Machine-learning estimates, not calculations

P-3m1 Nd2O2Se(01-11) on R-3m Ba3Nb2O8(01-12)
functional: ML-r2SCAN+rVV10
work of separation per unit area: 0.95 J m⁻²